Calculated results with some random noise added

1. wurtzite GaN [P63mc], Sc atom occupying a Ga site next to a V_N vacancy: approximate HSE06 transition level above valence band (+2/+1) 0.54 eV
2. diamond cubic Si [Fd-3m], In on Si's site next to interstitial O: approximate HSE06 stabilization energy of the pair in In_Si(0) + O_i(0) + h⁺ → In_Si–O_i(+1) 0.09 eV
3. 4H-SiC [P63mc], substitutional B on the Si site adjacent to S on the C sublattice: approximate HSE06 binding energy (positive if they attract) (B_Si(-1) + S_C(+2) → B_Si–S_C(+1)) 1.77 eV
4. wurtzite AlN, Be on Al's site next to Sc on Al's site: approximate HSE06 transition level for +1/0 relative to the VBM 0.35 eV
5. zinc-blende InP, one C atom in place of a host P atom next to substitutional Cd on the In site: approximate HSE06 (remark: C_P–Cd_In can rearrange into a lower defect) neutral complex dissociation energy 0.15 eV
6. α-Al2O3, substitutional C on the O sublattice: approximate HSE06 (remark: C_O(+6) may not be converged; C_O(+4) may not be converged) transition level above valence band (+6/+4) 1.26 eV
7. monoclinic ZrO2, Hf_Zr substitution beside a gallium atom occupying a zirconium site: approximate HSE06 (remark: the host may rearrange around Ga_Zr–Hf_Zr(+1)) distance of the +1/0 level below the conduction band 4.44 eV
8. HfZrO4 [Pc], C at a site normally held by O adjacent to C at a site normally held by O, an ordered alloy: approximate HSE06 (remark: a level of C_O–C_O may be missing) binding energy for C_O(-2) + C_O(0) → C_O–C_O(-2) 3.02 eV
9. bixbyite In2O3, 1NN complex of a single Mo atom replacing In with the N-on-O substitution: approximate HSE06 energy lowering upon pairing, Mo_In(+2) + N_O(-1) → Mo_In–N_O(+1) 1.92 eV
10. cassiterite (SnO2), nearest-neighbour configuration of a single Zn atom replacing Sn and substitutional In on the Sn site: approximate HSE06 (remark: the host may rearrange around In_Sn–Zn_Sn(0)) reaction energy gain for In_Sn(0) + Zn_Sn(0) → In_Sn–Zn_Sn(0) 1.34 eV
11. HfSiO4 [I41/amd], V_O vacancy beside La in place of one Hf atom: approximate HSE06 transition level for -1/-2 relative to the VBM 6.59 eV
12. ZnTe [F-43m], P migration by the vacancy mechanism, zinc-blende, on Te's site, paired with a vacancy of Te, charge -1: approximate r2SCAN long-range migration barrier (in all three dimensions) 2.51 eV